Task: estimate the ML-r2SCAN result for ZrAs2O7 (C2/c).
Answer: ion-clamped dielectric constant 3.35

Task: estimate the ML-r2SCAN with HSE06 band edges result for the ScAg/diamond(110) interface (remark: this method failed a lab check).
Answer: n-type barrier height 4.38 eV

Task: estimate the ML-r2SCAN result for Zn3CuIrO6 (P1) (absolute temperature 300 K).
Answer: lattice contribution to thermal conductivity in the isotopically pure limit 8.7 W/m-K

Q: What does ML-HSE06 give for CaHfN2 (P63mc)?
A: The ion-clamped dielectric constant is 6.73.